Surrogate-model predictions for real and hypothetical materials (not calculations).

Calculations on Sr2Ag5InS6 (space group C2/m) with ML-r²SCAN yield a G of 20 GPa.